Surrogate-model predictions

Compound; Space group; System; Method; Result
m-HfO2; -; interstitial C immediately neighbouring the F_i defect; ML-HSE06; stabilization energy of the pair in C_i(0) + F_i(-1) → C_i–F_i(-1) 0.72 eV
4H-SiC; -; N on C's site next to interstitial Cl; ML-predicted HSE06; binding energy at E_F = the conduction band's bottom 1.16 eV
ZB GaAs; -; complex of C substituting for As and Zr on the Ga site; ML-HSE06; neutral complex dissociation energy 1.84 eV
θ-Al2O3; -; Lu on Al's site next to Mn on Al's site; surrogate HSE06; binding energy for all-neutral constituents 0.17 eV
diamond cubic Si; -; vanadium at a substitutional site adjacent to Sn at a substitutional site; ML-estimated HSE06; binding energy (positive if they attract) (Sn_Si(0) + vanadium_Si(-1) → Sn_Si–vanadium_Si(-1)) 0.1 eV
wurtzite GaN; -; nearest-neighbour pair of an extra Cr atom between lattice sites and C at a site normally held by Ga; ML-estimated HSE06; association energy for C_Ga(+1) + Cr_i(+2) → C_Ga–Cr_i(+3) 0.87 eV
wurtzite AlN; -; Re atom occupying an Al site paired with a Be_i interstitial; estimated HSE06; energy gain upon Re_Al(0) + Be_i(+1) → Re_Al–Be_i(+1) 1.79 eV
monoclinic ZrO2; P21/c; complex of an arsenic atom occupying a zirconium site and a germanium atom occupying a zirconium site; ML-estimated HSE06; binding energy of the complex formed via As_Zr(-1) + Ge_Zr(-2) → As_Zr–Ge_Zr(-3) 0.04 eV